Estimates from a network trained on simulations for real and hypothetical materials (not first-principles results).

- Ru(11-20)/1L-HfSe2 junction: ML-r2SCAN+rVV10 with HSE06 band edges (remark: this method failed a lab check) electron barrier 0.40 eV
- monolayer antimonene on Co(10-10): ML-r2SCAN+rVV10 with HSE06 band edges (remark: this method failed a lab check) electron barrier 0.90 eV
- MoSi2(110)/1L-GaTe junction: ML-r2SCAN+rVV10 with HSE06 band edges (remark: this method failed a lab check) electron barrier 0.49 eV
- AuAl2(111)/1L-GaTe junction: ML-r2SCAN+rVV10 with HSE06 band edges (remark: this method failed a lab check) electron barrier 0.56 eV
- Cu(100)/1L-BiOBr junction: ML-r2SCAN+rVV10 with HSE06 band edges (remark: this method failed a lab check) electron barrier -0.51 eV
- Mo(111)/1L-GaS junction: ML-r2SCAN+rVV10 with HSE06 band edges (remark: this method failed a lab check) electron barrier 1.00 eV
- VTe2/1L-HfSe2 junction: ML-r2SCAN+rVV10 with HSE06 band edges (remark: this method failed a lab check) electron barrier 0.27 eV
- monolayer ZrSe2 on ZrC(100): ML-r2SCAN+rVV10 with HSE06 band edges (remark: this method failed a lab check) electron barrier 0.20 eV
- Al(100)/1L-MoSSe (S side down) junction: ML-r2SCAN+rVV10 with HSE06 band edges (remark: this method failed a lab check) electron barrier 0.39 eV
- monolayer GaS on Pd(110): ML-r2SCAN+rVV10 with HSE06 band edges (remark: this method failed a lab check) electron barrier 1.11 eV
- Ta(111)/1L-PdSe2 junction: ML-r2SCAN+rVV10 with HSE06 band edges (remark: this method failed a lab check) electron barrier 1.33 eV
- Pb(100)/1L-TiS3 junction: ML-r2SCAN+rVV10 with HSE06 band edges (remark: this method failed a lab check) electron barrier 0.20 eV
- Al(111)/1L-SnSe2 junction: ML-r2SCAN+rVV10 with HSE06 band edges (remark: this method failed a lab check) electron barrier 0.43 eV
- monolayer PtTe2 on Zn(0001): ML-r2SCAN+rVV10 with HSE06 band edges (remark: this method failed a lab check) electron barrier 0.60 eV
- monolayer GeS on TaS2: ML-r2SCAN+rVV10 with HSE06 band edges (remark: this method failed a lab check) electron barrier 2.23 eV
- RuAl(110)/1L-Bi2Se3 junction: ML-r2SCAN+rVV10 with HSE06 band edges (remark: this method failed a lab check) electron barrier -0.51 eV